Task: estimate the ML model of a learned potential result for amorphous SiO2–La2O3–Sc2O3 (67.5 mol% SiO2, 18.5 mol% La2O3, 13.9 mol% Sc2O3).
Answer: density 3.89 g/cm³

Q: What does ML-hybrid DFT (HSE06) give for orthorhombic Sr2AlSbO5(110) in Pna2_1 (from the bulk band edges)?
A: The ionization energy is 5.65 eV.

Q: What does ML-DFT (r2SCAN) give for tetragonal La8IrPt5 in I-4?
A: The plasma frequency is 2.03 eV.

Task: estimate the ML-DFT (r2SCAN) result for monoclinic YTaO4(010) in P2/c (from the bulk band edges).
Answer: ionization energy 7.98 eV

Q: What does ML-r²SCAN+rVV10 give for rhombohedral Ba2MnTiS6 in R-3m?
A: The predicted band gap is 0.07 eV.

Task: estimate the ML-r²SCAN+rVV10 result for tetragonal VNi3(112) on rhombohedral CaMgC2O6(10-11) (remark: this method failed a lab check).
Answer: work of separation 0.79 J/m²

Q: What does ML-DFT (r2SCAN) give for the Mo3P/AlP(001) metal-semiconductor junction?
A: The interface energy is 1.25 J/m².

Task: estimate the ML-r²SCAN+rVV10 with HSE06 band edges result for an oP10-CrB4(101) contact on monoclinic Y2Si2O7(110) (remark: this method failed a lab check).
Answer: electron barrier 2.22 eV

Task: estimate the ML model of a calculation of effective masses (r²SCAN on HSE06's structure, without spin-orbit coupling) result for orthorhombic ScAl2N3 in Pnma.
Answer: mean hole mass 1.35 mₑ

Task: estimate the ML-r²SCAN with HSE06 band edges result for a Cr substitutional on Cu in triclinic Cu2WO4 in P-1 (under the most favorable growth conditions for the defect) (remark: further charges may be stable).
Answer: formation energy with Fermi level in mid gap 2.88 eV

Q: What does ML-r²SCAN+rVV10 give for Ag(001) on LiTaO3(11−20) (lithium niobate structure) (remark: this method failed a lab check)?
A: The work of separation is 0.73 J/m².

Q: What does ML-r²SCAN+rVV10 give for cubic Ba2PbTiO6(211) in Fm-3m?
A: The ionization energy is 5.72 eV.